* non-crystalline Al0.64Si0.23La0.13OxNy (N/(N+O) = 0.1): ML-r2SCAN meta-GGA (remark: a learned potential made the glass) predicted gap with tail states 3.6 eV
* monoclinic C13H9N5O5Zn (C2/c, monoclinic), O vacancy, at the defect's most favorable μ limit: ML-r²SCAN with HSE06 band edges (remark: further charges may be stable) formation energy with Fermi level in mid gap 1.4 eV
* Na3B6O10Br (Pnma): ML-r2SCAN meta-GGA static permittivity 5.5
* Y3Co2 (Cmmm), (111) surface: ML-r2SCAN meta-GGA work function 3.1 eV